Values estimated by a neural network:

[ML-HSE06] VReN4H4 in Pmma, Zn on Re's site (remark: further charges may be stable): acceptor ionization energy (0/−) = 0.70 eV
[ML-DD-RSH-CAM] C4H10DyN3O12 in Cmm2, interstitial O (remark: further charges may be stable; 4f levels left out): acceptor ionization energy (0/−) = 4.78 eV
[ML-r2SCAN with HSE06 band edges] HgP2 in P4_32_12, #96, substitutional lanthanum impurity at the phosphorus site (remark: further charges may be stable): acceptor ionization energy (0/−) = 1.13 eV
[ML-HSE06] TaSc3O7 in C222_1, #20, scandium antisite on the tantalum site (remark: further charges may be stable): acceptor ionization energy (0/−) = 0.78 eV
[ML-HSE06] MgSr2BaSi2O8 in P-3m1, #164, substitutional lithium impurity at the strontium site (remark: further charges may be stable): acceptor ionization energy (0/−) = 0.64 eV
[ML-HSE06] CdMgGe2As4 in I-4, #82, substitutional tin impurity at the arsenic site (remark: further charges may be stable): acceptor ionization energy (0/−) = 0.56 eV
[ML-r2SCAN with HSE06 band edges] Al6SiAs4O17 in P4_2nm, #102, oxygen vacancy defect (remark: further charges may be stable): acceptor ionization energy (0/−) = 4.53 eV
[ML-DD-RSH-CAM] platinum(IV) sulfide in R-3m, #166, substitutional nitrogen impurity at the sulfur site (remark: further charges may be stable): acceptor ionization energy (0/−) = 1.52 eV
[ML-r2SCAN+rVV10 with HSE06 band edges] zinc gallium telluride in I-4, #82, substitutional lanthanum impurity at the zinc site (remark: further charges may be stable): acceptor ionization energy (0/−) = 1.67 eV
[ML-r2SCAN with HSE06 band edges] Gd3B5O12 in Pmna, #53, native oxygen interstitial (remark: further charges may be stable): acceptor ionization energy (0/−) = 3.12 eV
[ML-DD-RSH-CAM] SrBa2TeO6 in R-3, #148, substitutional scandium impurity at the barium site (remark: further charges may be stable): acceptor ionization energy (0/−) = 5.33 eV
[ML-r2SCAN with HSE06 band edges] AgCoGa2K2O6 in P6_3/mmc, #194, silver vacancy defect (remark: further charges may be stable): acceptor ionization energy (0/−) = 0.73 eV
[ML-HSE06] IrCa16Si7O32 in Cm, #8, silicon antisite on the calcium site (remark: further charges may be stable): acceptor ionization energy (0/−) = 2.80 eV
[ML-r2SCAN with HSE06 band edges] AlSc3O6 in Cmc2_1, #36, substitutional magnesium impurity at the aluminum site (remark: further charges may be stable): acceptor ionization energy (0/−) = 0.95 eV
[ML-HSE06] ZnSnAsP in I212121, P vacancy (remark: further charges may be stable): acceptor ionization energy (0/−) = 0.69 eV
[ML-r2SCAN+rVV10 with HSE06 band edges] MgHgTe2 in P3m1, Hg on Te's site (remark: further charges may be stable): acceptor ionization energy (0/−) = 1.09 eV
[ML-r2SCAN+rVV10 with HSE06 band edges] ordered In0.25Al0.75Sb in P-43m, #215, aluminum vacancy defect (remark: further charges may be stable): acceptor ionization energy (0/−) = 0.34 eV
[ML-r2SCAN with HSE06 band edges] Cu2HgSiSe2S2 in Fmm2, Al on Hg's site (remark: further charges may be stable): acceptor ionization energy (0/−) = 1.42 eV
[ML-HSE06] BaSiP2 in C2/c, #15, substitutional aluminum impurity at the phosphorus site (remark: further charges may be stable): acceptor ionization energy (0/−) = 1.09 eV
[ML-r2SCAN with HSE06 band edges] Al3Sr3Ge2SbO14 in P321, #150, substitutional nickel impurity at the aluminum site (remark: further charges may be stable): acceptor ionization energy (0/−) = 2.73 eV
[ML-HSE06] Al11O15P in P1, #1, aluminum antisite on the phosphorus site (remark: further charges may be stable): acceptor ionization energy (0/−) = 4.14 eV
[ML-DD-RSH-CAM] MgZn2S3 in Imm2, Li on Mg's site (remark: further charges may be stable): acceptor ionization energy (0/−) = 0.88 eV
[ML-HSE06] Mg4As6N12Se in I-43m, #217, native nitrogen interstitial (remark: further charges may be stable): acceptor ionization energy (0/−) = 3.04 eV
[ML-r2SCAN+rVV10 with HSE06 band edges] Cu2ZnSnTe2Se2 in C2, Br on Se's site (remark: further charges may be stable): acceptor ionization energy (0/−) = 0.60 eV
[ML-r2SCAN with HSE06 band edges] Ba2Se3O8 in P-1, #2, substitutional carbon impurity at the oxygen site (remark: further charges may be stable): acceptor ionization energy (0/−) = 3.25 eV
[ML-r2SCAN with HSE06 band edges] Ba2MgAl2O6 in C2/m, #12, barium antisite on the magnesium site (remark: further charges may be stable): acceptor ionization energy (0/−) = 5.39 eV
[ML-HSE06] ordered W0.5Mo0.5S2 in Cmm2, #35, native molybdenum interstitial (remark: further charges may be stable): acceptor ionization energy (0/−) = 1.27 eV
[ML-HSE06] Au2MgF8 in P2_1/c, #14, substitutional sulfur impurity at the fluorine site (remark: further charges may be stable): acceptor ionization energy (0/−) = 3.64 eV
[ML-r2SCAN with HSE06 band edges] zinc tin phosphide in I-42d, #122, substitutional nitrogen impurity at the phosphorus site (remark: further charges may be stable): acceptor ionization energy (0/−) = 1.56 eV
[ML-r2SCAN with HSE06 band edges] yttrium niobate in I4_1/a, #88, substitutional titanium impurity at the niobium site (remark: further charges may be stable): acceptor ionization energy (0/−) = 1.07 eV
[ML-r2SCAN with HSE06 band edges] La3BeInS7 in P63, Be on In's site (remark: further charges may be stable): acceptor ionization energy (0/−) = 0.37 eV
[ML-r2SCAN+rVV10 with HSE06 band edges] K3BAs2 in C2/c, Si on As's site (remark: further charges may be stable): acceptor ionization energy (0/−) = 1.15 eV